## LuBaSi2 (Pmc2_1)
ML-r2SCAN results
least unscreened plasma energy over polarisations: 1.55 eV

## Sc3Cu9Ga2 (Immm)
ML-r2SCAN results
least unscreened plasma energy over polarisations: 3.54 eV